compound & space group & system & method & remark & result \\
\hline
Ca4ZnS5 & Cmcm & - & ML-r²SCAN+rVV10 & - & vibrational Helmholtz free energy at 100 K 34 meV per atom \\
Ca2LaMg3 & P4/mmm & - & ML-r2SCAN meta-GGA & - & vt 2.5 km s⁻¹ \\
MnAsS2Cl & C2/m & at 300 K & ML-r²SCAN+rVV10 & - & κL at 100 nm grain size 1.6 W m-1 K-1 \\
Zn3SrCa2S6 & C2/m & - & ML-r²SCAN+rVV10 shifted to the HSE06 gap & - & direct absorption onset at α = 1 μm⁻¹ 3.9 eV \\
HoNi4Ge2Ir2Rh & Immm & - & ML-r2SCAN meta-GGA & - & solar absorptivity of the opaque material 40 % \\
LiRhMgSi & F-43m & - & ML-r2SCAN meta-GGA & - & atomic volume 13 Å^3/atom \\
Tb2Rh3Ge & R-3m & - & ML-r2SCAN meta-GGA & - & spectral position of the reflectivity minimum 586 nm \\
CsCuSiS3 & P21/c & - & ML-r²SCAN+rVV10 & - & vibrational Helmholtz free energy at 100 K 34 meV per atom \\
Pt3Sn(111) on CaTiO3(100) (orthorhombic perovskite structure) & - & - & ML-r²SCAN+rVV10 & this method failed a lab check & Young contact angle θY 119 ° \\
BaSrSi4Ir4 & P3m1 & - & ML-r2SCAN meta-GGA & - & estimated band-gap energy (incl. SOC) 0.0 eV \\
Sr2Y6Al16Pd9Au11 & P-4m2 & - & ML-r2SCAN meta-GGA & - & average interband contribution to Im(ε) in the 800–2500 nm range 38 \\
ScSbSe3 & Pnma & - & ML-r²SCAN+rVV10 & - & hole effective mass along c 2.0 m0 \\